Surrogate-model predictions for real and hypothetical materials (not simulated directly).

an YAlO3(21-30) slab (No. 144) (from the bulk band edges) was studied in ML-r2SCAN, where its valence band maximum below the vacuum level equals 6.89 eV.